Estimates for ideal, clean interfaces

ML-r2SCAN+rVV10 run on Pd(001) on Ti-ended Ti2SnC(0001) (211 MAX structure) (remark: this method has passed no lab check, and failed one on pairs that react) finished: work of separation = 5.62 J/m²
ML-r2SCAN+rVV10 run on tetragonal FePt(001)/orthorhombic YScO3(100) interface (remark: this method failed a lab check: work of separation) finished: work of separation = 2.11 J/m²
ML-r2SCAN+rVV10 run on Pbam Pb3O4(100) on P-4m2 AlGaAs2(100) [zincblende (110)] finished: work of separation = 1.48 J/m²
ML-r2SCAN+rVV10 run on trigonal ZrTe2(0001)/cubic AcH2(111) interface finished: work of separation = 1.51 J/m²
ML-r2SCAN+rVV10 run on C2/m Ni3Sn4(100) on Fd-3m HfMo2(100) finished: work of separation = 4.04 J/m²
ML-r2SCAN+rVV10 run on cubic SrZrO3(100)/tetragonal AuBr(001) interface finished: work of separation = 0.35 J/m²
ML-r2SCAN+rVV10 run on P6/mmm ScB2(10-11) on Fm-3m PtIn2(111) finished: work of separation = 1.77 J/m²
ML-r2SCAN+rVV10 run on orthorhombic Ag3Sn(001)/cubic YSb(100) interface finished: work of separation = 1 J/m²
ML-r2SCAN+rVV10 run on hexagonal MoTe2(0001)/trigonal BaMg2Bi2(0001) interface finished: work of separation = 0.36 J/m²
ML-r2SCAN+rVV10 run on cubic Cs(110)/cubic ZrW2(110) interface finished: work of separation = 0.9 J/m²
ML-r2SCAN+rVV10 run on R-3m Sr3P2O8(01-12) on Pnma ScAlO3(001) finished: work of separation = 1.7 J/m²
ML-r2SCAN+rVV10 run on Fd-3m CoCr2O4(100) on I4/m Ba2CaWO6(001) finished: work of separation = 2.18 J/m²